Estimated by a model fitted to DFT

| Formula | Space group | System | Theory | Remark | Energy of the +1/0 transition below the conduction band bottom [eV] |
|---|---|---|---|---|---|
| wurtzite AlN | P63mc | Mn on Al's site next to interstitial H | estimated HSE06 | shallow levels aren't counted | 4.07 |